Estimates, from a fitted model

Each compound, then its ML-estimated energy gap [eV]
Pbca N₂S₃Cl₀.₉₅Br₀.₀₅ is 2.29
cesium tetrathioarsenate (Cs₃AsS₄) (Pnma) is 3.06
Sr₂AlSe₄ is 2.37
TmBiAs₂O₈ is 3.72
K₂CdGe₃O₈ is 4.39
Sr2Mn0.94Fe0.06Ge2S6O is 3.02
Ge0.1Si0.9O2 is 7.74
Bi₀.₁As₀.₉S is 1.79
Ce₄S₀.₂₄Se₂.₇₆O₄ is 1.73
RbHg₄Ge₀.₁₅As₂.₈₅ is 0.58
Ge₀.₇₅Si₀.₂₅S₂ is 3.42
NaLiCd₀.₀₄Zn₀.₉₆S₂ is 3.35
Ag₂ZnPb₀.₉₂Ge₀.₀₈S₄ is 1.56
YMg2InTe5 is 1.34
GeS0.53Se0.47 is 1.36
Zn₂.₉₇Ga₀.₀₃As₂ is 1.05
I-4 Cu₂ZnSn₀.₉₈Ge₀.₀₂S₄ is 1.53
Sm0.25Eu0.75FeO3 is 1.95
Sr₃ZnTa₂S₉ is 1.79
Cu₂.₀₇Zn₁.₀₆Sn₀.₀₅₁₆Ge₀.₈₀₈₄Si₀.₁Se₄ is 1.42
In₀.₂Ga₀.₈P is 2.24
cesium hexafluorostannate (Cs₂SnF₆) is 7.80
YPN is 1.28
PEr₁.₈Yb₀.₂O₆ is 6.10